Ga2NbNi3 [P2]
functional: ML-DFT (r2SCAN)
heat of formation: -0.35 eV per atom